Estimates for ideal, clean interfaces

According to ML-estimated r2SCAN+rVV10, the P4/mmm MnGa(001)/P6/mmm YCu$_5$(10$\bar{1}$0) interface has a W$_{sep}$ of 3.09 J/m2. At the ML-estimated r2SCAN+rVV10 level, the Pnma MoO$_3$(100)/P$\bar{4}$m2 AlGaAs$_2$(100) [zincblende (110)] interface shows a W$_{sep}$ of 0.91 J/m2. According to ML-estimated r2SCAN+rVV10, Sr(111) on NbSi2(0001) (C40 structure) (remark: this method has passed no lab check, and failed one on pairs that react) has a W$_{sep}$ of 1.86 J/m2. At the ML-estimated r2SCAN+rVV10 level, V(110) on Nb-ended Nb2AlC(0001) (211 MAX structure) (remark: this method has passed no lab check, and failed one on pairs that react) shows a W$_{sep}$ of 5.3 J/m2.